Estimates, from a fitted model

For each compound: ML-estimated direct energy gap [eV]; ML-estimated volume per atom [Å³]; ML-estimated dielectric constant ε_∞; ML-estimated Debye characteristic temperature [K]; ML-estimated thermal conductivity [W/(m K)]
LaCr0.7In0.3O3 | 3.4, 12.5, 4.82, 460, 2.8
Rb2KBiH2.31I3.69 | 1.9, 35, 4.11, 112, 0.50
strontium gadolinium silver selenide SrGdAgSe3 (space group Pnma) | 2.3, 26, 6.9, 213, 0.9
niobium cadmium molybdenum oxide Nb4Cd3Mo3O22 | 3.9, 13.1, 4.74, 345, 1.7
Ni2GeF8 | 6.2, 11.7, 2.13, 436, 3.2
CaN2Pb | 1.7, 14.8, 8.4, 353, 8
FeWN3 | 1.1, 11.1, 10.8, 399, 13
barium titanium nitride BaTiN2 (space group P4/nmm) | 1.8, 16.1, 7.0, 383, 5.3
SrI1.4Cl0.6 | 5.5, 36, 3.65, 159, 0.77
LaO3.516B2.344 | 4.6, 11.8, 3.78, 481, 6.5
thulium gallium oxide Tm0.8Ga1.2O3 (space group R-3c) | 5.9, 11.4, 3.66, 517, 6.2
GeTe0.21S0.79 | 0.8, 23, 17.6, 235, 0.8
Ge0.05Sn0.95S2 | 2.8, 23, 6.7, 228, 3.3
Zn4Ge2BrN5 | 3.7, 13.8, 4.72, 434, 6.0
Ge2H6Se | 4.4, 15.3, 3.79, 196, 4.0
Zn6.65Mg0.35CuO8 (space group P4/mmm) | 2.6, 11.6, 3.92, 422, 9